Surrogate-model predictions

hexagonal GeO2, I-Y pair (I(O)–Y(Ge)) by ML-predicted HSE06 (remark: shallow levels aren't counted) → (+3/+2) triple donor level above the valence band 0.46 eV
beta-Ga2O3, Ba-S pair (Ba(Ga)–S(O)) by surrogate HSE06 (remark: shallow levels aren't counted) → (+3/+1) transition level above the valence band 1.75 eV